a film of OsNi on ZrO2 was studied in ML-r2SCAN (remark: a learned potential made the glass; this method failed a lab check), where its effective workfunction Φ_eff equals 4.47 eV.
a film of PtSi3 on ZrO2 was studied in ML-r2SCAN (remark: a learned potential made the glass; this method failed a lab check), where its effective workfunction Φ_eff equals 3.87 eV.